* Ag2Zn2ThSiSe4(AsSe4)2 in P-1, temperature: 300: ML-DFT-r2SCAN r2SCAN-BTE orientationally averaged lattice thermal conductivity at 300 K in the isotopically pure limit 0.5 W/mK
* Ba2MgCo4 in Cmmm, no. 65: ML-DFT-r2SCAN estimated electronic band gap 0.0 eV